Machine-learning estimates, not calculations

We ran ML-predicted HSE06 on Re on Sn's site next to interstitial K in tetragonal rutile SnO2 and found that its binding energy (positive if they attract) (Re_Sn(+2) + K_i(+1) → Re_Sn–K_i(+3)) is -0.64 eV.

When the I-Li pair (I_O–Li_Al) in sapphire (aluminium oxide) is calculated with ML-HSE06, the binding energy (positive if they attract) (I_O(+1) + Li_Al(0) → I_O–Li_Al(+1)) is 3.39 eV.

We ran ML-HSE06 on B on Hf's site next to W on Hf's site in monoclinic HfO2 (P21/c) (remark: shallow levels aren't counted) and found that its transition level above valence band (-1/-2) is 4.97 eV.

When interstitial Mn (Mn_i) diffusion in wurtzite aluminium nitride (charge state +2) is calculated with ML-predicted r2SCAN, the migration barrier is 2.12 eV.

When the Al-Ga pair (Al_Si–Ga_Si) in c-elemental silicon is calculated with ML-HSE06 (remark: shallow levels aren't counted), the transition level above valence band (0/-1) is 0.41 eV.

We ran estimated HSE06 on the Al-P pair (Al_Si–P_C) in 3C-carborundum (F-43m) and found that its binding energy (positive if they attract) (Fermi level at the conduction band's bottom) is 0.52 eV.

When Hf on Si's site next to a vacancy of Si in β-Si3N4 (P63/m) is calculated with ML-predicted HSE06, the binding energy (positive if they attract) (Hf_Si(0) + v_Si(-4) → Hf_Si–v_Si(-4)) is 1.41 eV.

We ran surrogate HSE06 on the Lu-Ta pair (Lu_Hf–Ta_Hf) in monoclinic ordered Hf0.5Zr0.5O2 (Pc) (alloy in an ordered configuration) and found that its binding energy (positive if they attract) (Lu_Hf(-1) + Ta_Hf(-3) → Lu_Hf–Ta_Hf(-4)) is -0.29 eV.

When the Ti-Zn pair (Ti_Zn–Zn_i) in wurtzite zinc(II) oxide is calculated with ML-estimated HSE06, the binding energy (positive if they attract) (Ti_Zn(+1) + Zn_i(+2) → Ti_Zn–Zn_i(+3)) is -0.87 eV.

We ran ML-predicted HSE06 on interstitial Co next to interstitial Mn in β-Ga2O3 (C2/m) and found that its binding energy (positive if they attract) (Co_i(+1) + Mn_i(0) → Co_i–Mn_i(+1)) is 0.21 eV.

We ran ML-predicted HSE06 on the Ag-Na pair (Ag_Si–Na_i) in α-quartz silicon dioxide (P3_221) and found that its binding energy (positive if they attract) (Ag_Si(-2) + Na_i(+1) → Ag_Si–Na_i(-1)) is 2.85 eV.

When the Ba-Sn pair (Ba_B–Sn_B) in h-boron nitride (P6_3/mmc) is calculated with surrogate HSE06 (remark: shallow levels aren't counted), the transition level above valence band (+2/+1) is 0.94 eV.

When interstitial Sn (Sn_i) diffusion in hexagonal lanthanum(III) oxide (charge state +2) is calculated with estimated r2SCAN, the migration barrier is 1.27 eV.

We ran ML-HSE06 on the In-Co pair (In_Ga–Co_i) in hexagonal gallium(III) nitride and found that its binding energy (positive if they attract) (In_Ga(0) + Co_i(+1) → In_Ga–Co_i(+1)) is 0.05 eV.

We ran ML-predicted HSE06 on the Mo-Sn pair (Mo_Zn–Sn_Zn) in cubic zinc telluride (F-43m) and found that its binding energy (positive if they attract) (Mo_Zn(+1) + Sn_Zn(+2) → Mo_Zn–Sn_Zn(+3)) is -0.48 eV.

When the Br-Se pair (Br_O–Se_O) in tetragonal hafnium orthosilicate (I4_1/amd) is calculated with ML-predicted HSE06, the binding energy (positive if they attract) (Br_O(+1) + Se_O(+3) → Br_O–Se_O(+4)) is -0.26 eV.

When Ba on Ti's site next to Sn on Ti's site in rutile TiO2 (P42/mnm) is calculated with estimated HSE06 (remark: shallow levels aren't counted), the transition level above valence band (0/-2) is 1.04 eV.

When vanadium migration by the vacancy mechanism in Ge (Fd-3m) (diamond-cubic, on Ge's site, paired with a vacancy of Ge, charge -1) is calculated with ML-estimated r2SCAN, the migration barrier is 1.34 eV.

When the C-O pair (C_Zr–O_Si) in zircon-type ZrSiO4 is calculated with ML-estimated HSE06, the binding energy (positive if they attract) (C_Zr(0) + O_Si(-1) → C_Zr–O_Si(-1)) is 1.73 eV.

When Mg on W's site next to interstitial F in 2H-WS2 (P63/mmc) is calculated with surrogate HSE06, the binding energy (positive if they attract) (Mg_W(-1) + F_i(-1) → Mg_W–F_i(-2)) is 0.22 eV.

When Ru-vacancy-assisted migration of Ru-site Y in hcp ruthenium metal is calculated with surrogate r2SCAN, the migration barrier is 2.65 eV.

We ran surrogate r2SCAN on As-vacancy-assisted migration of As-site F in zinc-blende gallium(III) arsenide (charge state +1) and found that its migration barrier is 2.53 eV.

When the Ga-W pair (Ga_Zn–W_Zn) in monoclinic indium gallium zinc oxide (P2/m) (alloy in an ordered configuration) is calculated with ML-HSE06, the binding energy (positive if they attract) (Ga_Zn(+1) + W_Zn(+1) → Ga_Zn–W_Zn(+2)) is -0.33 eV.

When interstitial B (B_i) diffusion in monoclinic zirconium oxide (charge state -1) is calculated with surrogate HSE06, the migration barrier is 1.64 eV.